Estimates only: a machine-learned model predicted what each named method would give, and no value below is a calculation or measurement. Some random noise has been added.

What does surrogate r2SCAN give for the segregation energy (negative when the best interface site is more stable than a site inside the semiconductor) of a single Ag interstitial at the interface of Ge(110) with an overlayer of Lu3Si5 (AlB2 type with ordered vacancies) (remark: an idealized interface)? -1.6 eV.
The surrogate r2SCAN result for the segregation energy (negative when the best interface site is more stable than a site inside the semiconductor) of substitutional C where amorphous Y0.8Sr0.2O1.4 meets Si(001) (remark: an idealized interface; a learned potential made the glass) is about -1.4 eV.
For Ca on SiGe(110) with Sb on the Si sublattice at the interface (remark: an idealized interface), surrogate r2SCAN gives the bulk-to-interface segregation energy as about -1.03 eV.
What does surrogate r2SCAN give for the dopant segregation energy (best interface site relative to the semiconductor interior, negative if the interface is preferred) of WSi2 (MoSi2 type) on Ge(001) with one Pd atom in an interstitial position at the interface (remark: an idealized interface)? about -2.02 eV.
For In on a host lattice site at the interface of YCu5 (relaxed from COD 2106139) on Si(110) (remark: an idealized interface), the surrogate r2SCAN best-site segregation energy is -1.3 eV.
For a system consisting of the B interstitial in the interfacial region of HfB2/Si(001) (remark: an idealized interface), the surrogate r2SCAN segregation energy (negative when the best interface site is more stable than a site inside the semiconductor) is -3.9 eV.
The best-site segregation energy for C occupying one Si site at the buried interface of ScP-covered Si(001) (remark: an idealized interface), according to surrogate r2SCAN, is 0.7 eV.
The surrogate r2SCAN prediction for the segregation energy (negative when the best interface site is more stable than a site inside the semiconductor) of an extra S atom between lattice sites at the interface of Mg on Si(111) (remark: an idealized interface) is -4.8 eV.
The predicted segregation energy (dopant energy at the best interface site minus that inside the semiconductor) for P on a host lattice site where Ta3Sn meets Si(111) (remark: an idealized interface), using surrogate r2SCAN, is -0.97 eV.
Surrogate r2SCAN predicts the segregation energy per dopant atom for an interface between ZrSi2 and Ge(110) containing a single Mn interstitial (remark: an idealized interface) to be -4.4 eV.
The table lists the surrogate r2SCAN interface segregation energy (referenced to the dopant inside the semiconductor, negative if the best interface site attracts it) for the Na/Si(110) interface with one Pd atom in an interstitial position (remark: an idealized interface) as -1.6 eV.
For a system consisting of an extra N atom between lattice sites placed at the NiGe (MnP type)-on-Si(110) interface (remark: an idealized interface), the surrogate r2SCAN interface segregation energy (referenced to the dopant inside the semiconductor, negative if the best interface site attracts it) is about -1.51 eV.
For the segregation energy per atom (most stable interface position minus a position inside the semiconductor) for an extra Zn atom between lattice sites at the boundary between Si(001) and a film of amorphous Ga0.9Al0.1O1.5 (remark: an idealized interface; a learned potential made the glass), the surrogate r2SCAN value is about -1.3 eV.
The table lists the surrogate r2SCAN interface segregation energy (lowest-energy interface site minus semiconductor bulk site) for the amorphous Y0.6B0.4O1.5/Si(001) interface with an interstitial N atom (remark: an idealized interface; a learned potential made the glass) as -1.0 eV.
If you need the segregation energy (negative when the best interface site is more stable than a site inside the semiconductor) for an interstitial Ru atom sitting between the Mg (hcp) film and the Si(110) surface (remark: an idealized interface), surrogate r2SCAN gives about -1.3 eV.
